Estimated by a model fitted to DFT

With ML-predicted r²SCAN+rVV10, we obtain for P-3m1 SnS2(0001) on Cmcm BaPdS2(110) a work of separation of 0.43 J/m².

Calculations on a zirconium(10-10)/palladium(111) junction with ML-predicted r²SCAN+rVV10 yield a work of separation of 5.04 J/m².

Calculations on a tantalum(100)/zirconium diboride (11-20) junction with ML-predicted r²SCAN+rVV10 yield a work of separation of 4.48 J/m².

Calculations on hafnium disilicide (111) covered by Al3Sc(111) with ML-predicted r²SCAN+rVV10 (remark: this method has passed no lab check, and failed one on pairs that react) yield a work of separation of 2.34 J/m².

Calculations on lithium aluminate (100) covered by lanthanum(111) with ML-predicted r²SCAN+rVV10 (remark: this method failed a lab check: a work of adhesion's change between two substrates) yield a work of separation of 0.52 J/m².

With ML-predicted r²SCAN+rVV10, we obtain for a BaNb7O9(001)/vanadium dihydride (110) junction a work of separation of 1.78 J/m².

Calculations on a Nb2Se3(10-1)/barium ditelluride (112) junction with ML-predicted r²SCAN+rVV10 (remark: this method failed a lab check: work of separation) yield a work of separation of 0.61 J/m².

Calculations on I4/mcm Ta2Ni(101) on P6/mmm YB2(10-11) with ML-predicted r²SCAN+rVV10 yield a work of separation of 4.09 J/m².